These calculated values have been blurred a little, so none is exact

Crystal, Space group, Case, Method, Remark, Result
β-Ga2O3, -, O vacancy beside Li in place of one Ga atom, approximate HSE06, -, transition level above valence band (+2/+1) 0.68 eV
HfZrO4, Pc, "W occupying one Hf site directly beside one Y atom in place of a host Hf atom, an ordered alloy", approximate HSE06, some electrons of W_Hf–Y_Hf(-4) may be the host's own, -2/-4 level relative to the VBM 5.29 eV
α-quartz SiO2, -, Ga atom occupying a Si site, approximate HSE06, -, ε(0/-1) − E_V 1.34 eV
wurtzite BeO, P63mc, vacancy of O next to interstitial H, approximate HSE06, -, thermodynamic -1/-3 level above the valence band 8.26 eV